None of the values below was calculated or measured; each is a machine-learned estimate of what the named method would yield. Some random noise has been added.

This section concerns an interface between Pt2Si and SiGe(001) containing the Sn_Si substitutional defect (remark: an idealized interface), whose segregation energy (best interface site versus semiconductor bulk, negative values favour pile-up) in surrogate r2SCAN is about -0.1 eV.
The pairing energy (isolated defects minus complex) for neutral pair from neutral constituents that surrogate HSE06 assigns to a defect pair of substitutional Co on the Al site and a W interstitial defect (Co_Al–W_i) in aluminum nitride (AlN) is 4.3 eV.
If you need the relaxed work of adhesion for the Ag(001)/CdF2(111) (fluorite type) stack with chlorine at 9.0 atoms per nm² between the layers (remark: this method failed a lab check: a work of adhesion's change between two substrates), surrogate r2SCAN+rVV10 gives about 0.50 J m-2.
Going by surrogate HSE06, the pairing energy for neutral defects (positive if bound) for Fe_Si-Sr_Si in elemental silicon-I should be 1.7 eV.
System: the (Mn_Ge–Clᵢ) defect complex in diamond-cubic Ge; functional: surrogate HSE06; association energy (neutral pair from neutral constituents, energy released on pairing): 1.21 eV.
In this work, the interstitial-to-cluster binding energy for an interstitial silver atom held at the vacancy-centred Si2V cluster in germanium (remark: all defects neutral) at the surrogate HSE06 level is 4.10 eV.
Q: What is the surrogate r2SCAN bulk-to-interface transfer energy (dopant energy at the best interface site minus that in the semiconductor) for the molybdenum interstitial sitting between the a-Zr0.8Sc0.2O1.9 film and the Ge(001) surface (remark: an idealized interface; a learned potential made the glass)? A: -1.5 eV.
Property: binding energy of the complex (neutral defects, > 0 is attractive); system: a carbon vacancy defect paired with antimony replacing carbon in 3C-SiC (F-43m); surrogate HSE06 value: 2.6 eV.
The surrogate HSE06 value of the pairing energy for neutral pair from neutral constituents (positive means attraction) for Ta on Si's site next to interstitial Ta in diamond cubic Si (Fd-3m) is about 1.6 eV.
This section concerns selenium substituting for Si at the interface of Si(111) with an overlayer of PdCu3 (remark: an idealized interface), whose segregation energy (dopant energy at the best interface site minus that inside the semiconductor) in surrogate r2SCAN is -2.1 eV.
The solute segregation energy (energy with the dopant at its preferred interface site less that with it in the semiconductor) that surrogate r2SCAN assigns to a single zinc interstitial at the Si(110) face beneath a layer of Rh2Sb (relaxed from COD 7222905) (remark: an idealized interface) is -1.8 eV.
What does surrogate HSE06 give for the E_bind (energy released on pairing) for neutral defects of a pair made of a Ca atom occupying an Al lattice site and a S atom occupying an O lattice site in corundum (aluminum(III) oxide)? 0.1 eV.
At the surrogate r2SCAN level, the relaxed film-substrate work of separation for the Ta(110)-on-MoSi2(001) (molybdenum disilicide type) interface carrying sulfur at a dose of 1.1e15 cm^-2 (remark: not checked against measurements) is 0.8 J m-2.
